- cubic gallium antimonide (110) grown on rhombohedral zinc carbonate (10-14): ML-r²SCAN+rVV10 shortest distance across the interface 2.0 angstrom
- PdTe (R3m, #160): ML-r²SCAN+rVV10 dE_g/dP -25 meV/GPa